Importantly, the ML-estimated modulus of compression of Ca2O3 is 110 GPa.